Estimated by a model fitted to DFT

Compound; Method; Remark; W_sep [J m-2]
Li(110) on Ta-ended Ta2AlC(0001) (211 MAX structure); ML-estimated r2SCAN+rVV10; this method has passed no lab check, and failed one on pairs that react; 2.31